Machine-learning estimates, not calculations

Ag migration by the vacancy mechanism in Ge (space group Fd-3m) (diamond-cubic, on Ge's site, paired with a vacancy of Ge, charge -2) was studied in ML-HSE06, where its migration barrier equals 1.25 eV.

Diffusion of interstitial palladium in HfO$_{2}$ (space group #14) (monoclinic, +2 charge state) was studied in ML-predicted HSE06, where its migration barrier equals 3.7 eV.